ML estimates.

When U2Na2SiO8F2 [I41/amd, #141] is calculated with ML-r2SCAN, the rigidity modulus is 29.4 GPa.
When Pu3CaRb4O12 [Im-3m, #229] is calculated with ML-r2SCAN+U, the rigidity modulus is 56 GPa.
When Nb2Mo2O11 [Cm] is calculated with ML-r2SCAN, the rigidity modulus is 52 GPa.
When Ta2Ni2Pt [P4/mbm] is calculated with ML-r2SCAN, the rigidity modulus is 114 GPa.
We ran ML-r2SCAN on GaGeCO6 [C2/c, #15] and found that its rigidity modulus is 80 GPa.
We ran ML-r2SCAN+rVV10 on VTa2S6 [C2/m, #12] and found that its rigidity modulus is 25.0 GPa.
When W2N [R-3c, #167] is calculated with ML-r2SCAN, the rigidity modulus is 133 GPa.
When ScMn2 [C2/m, #12] is calculated with ML-r2SCAN, the rigidity modulus is 56 GPa.